formula, method, remark, n-type Schottky barrier [eV]
"orthorhombic CuTe(001)/cubic Bi4Si3O12(100) stack, coincidence cell 3", ML-r2SCAN+rVV10 with HSE06 band edges, this method failed a lab check, 1.82
NaTl-type LiGa(111)/cubic CaS(100) stack, ML-r2SCAN+rVV10 with HSE06 band edges, this method failed a lab check, 0.76
cubic Ca(111)/orthorhombic InSbS3(001) stack, ML-r2SCAN+rVV10 with HSE06 band edges, this method failed a lab check, 0.20
hexagonal TaB2(10-11)/cubic PtP2(100) stack, ML-r2SCAN+rVV10 with HSE06 band edges, this method failed a lab check, 0.93
cubic ZrRh3(110)/rhombohedral BiI3(01-12) stack, ML-r2SCAN+rVV10 with HSE06 band edges, this method failed a lab check, 0.62
cubic HfB12(111)/hexagonal AlN(0001)A stack, ML-r2SCAN+rVV10 with HSE06 band edges, this method failed a lab check, 2.69
orthorhombic ScGe2(010)/monoclinic MgV2O6(001) stack, ML-r2SCAN+rVV10 with HSE06 band edges, this method failed a lab check, 0.48
tetragonal Zr2Ni(101)/cubic KMgF3(100) stack, ML-r2SCAN+rVV10 with HSE06 band edges, this method failed a lab check, 2.84